Crystal	Functional	Remark	Electron Schottky barrier [eV]
monolayer PtS2/Ru (0001) interface	ML-r2SCAN+rVV10 with HSE06 band edges	this method failed a lab check	1.26
monolayer MoSe2/ZrSiSe interface	ML-r2SCAN+rVV10 with HSE06 band edges	this method failed a lab check	1.19
monolayer SnS2/NbSe2 interface	ML-r2SCAN+rVV10 with HSE06 band edges	this method failed a lab check	0.76
monolayer arsenene on Au(111)	ML-r2SCAN+rVV10 with HSE06 band edges	this method failed a lab check	0.71
monolayer GaTe/CoSi2 (111) interface	ML-r2SCAN+rVV10 with HSE06 band edges	this method failed a lab check	1.27
monolayer SnO/Td-WTe2 interface	ML-r2SCAN+rVV10 with HSE06 band edges	this method failed a lab check	2.48
monolayer SnS2/Tl (10-10) interface	ML-r2SCAN+rVV10 with HSE06 band edges	this method failed a lab check	0.16
monolayer SnO/Nb (110) interface	ML-r2SCAN+rVV10 with HSE06 band edges	this method failed a lab check	1.61
monolayer PdS2/Re (0001) interface	ML-r2SCAN+rVV10 with HSE06 band edges	this method failed a lab check	0.92
monolayer WS2/As (0001) interface	ML-r2SCAN+rVV10 with HSE06 band edges	this method failed a lab check	0.55
monolayer MoSSe (S side down) on Rh(110)	ML-r2SCAN+rVV10 with HSE06 band edges	this method failed a lab check	0.71
monolayer BiOBr on Ta2Se	ML-r2SCAN+rVV10 with HSE06 band edges	this method failed a lab check	-0.41
monolayer BiOCl/IrO2 (110) interface	ML-r2SCAN+rVV10 with HSE06 band edges	this method failed a lab check	0.33
monolayer GaTe/Rh (111) interface	ML-r2SCAN+rVV10 with HSE06 band edges	this method failed a lab check	0.87
monolayer HfS2/Rh (111) interface	ML-r2SCAN+rVV10 with HSE06 band edges	this method failed a lab check	0.55
monolayer arsenene/AuAl2 (111) interface	ML-r2SCAN+rVV10 with HSE06 band edges	this method failed a lab check	0.64
monolayer arsenene/Ru (11-20) interface	ML-r2SCAN+rVV10 with HSE06 band edges	this method failed a lab check	1.05
monolayer MoSSe (Se side down)/Sc (0001) interface	ML-r2SCAN+rVV10 with HSE06 band edges	this method failed a lab check	0.68
monolayer PtSe2/Ti (11-20) interface	ML-r2SCAN+rVV10 with HSE06 band edges	this method failed a lab check	1.78
monolayer HfSe2/Ir (111) interface	ML-r2SCAN+rVV10 with HSE06 band edges	this method failed a lab check	0.43
monolayer Bi2Se3/Ru (11-20) interface	ML-r2SCAN+rVV10 with HSE06 band edges	this method failed a lab check	-0.45
monolayer PtTe2/Ti (0001) interface	ML-r2SCAN+rVV10 with HSE06 band edges	this method failed a lab check	1.06
monolayer PtTe2 on Y(0001)	ML-r2SCAN+rVV10 with HSE06 band edges	this method failed a lab check	0.98
monolayer MoSSe (S side down)/As (0001) interface	ML-r2SCAN+rVV10 with HSE06 band edges	this method failed a lab check	0.17
monolayer α-In2Se3 (octahedral In down)/Pd (111) interface	ML-r2SCAN+rVV10 with HSE06 band edges	this method failed a lab check	-0.20
monolayer GeS/PtTe2 interface	ML-r2SCAN+rVV10 with HSE06 band edges	this method failed a lab check	1.18
monolayer MoSi2N4/NiTe2 interface	ML-r2SCAN+rVV10 with HSE06 band edges	this method failed a lab check	0.95
monolayer MoSSe (Se side down)/PtTe interface	ML-r2SCAN+rVV10 with HSE06 band edges	this method failed a lab check	1.17
monolayer WS2/Ni (100) interface	ML-r2SCAN+rVV10 with HSE06 band edges	this method failed a lab check	0.86
monolayer α-In2Se3 (tetrahedral In down) on Ag(111)	ML-r2SCAN+rVV10 with HSE06 band edges	this method failed a lab check	0.17
monolayer MoS2/PtTe interface	ML-r2SCAN+rVV10 with HSE06 band edges	this method failed a lab check	0.74
monolayer Bi2Te3/Hf (0001) interface	ML-r2SCAN+rVV10 with HSE06 band edges	this method failed a lab check	-0.67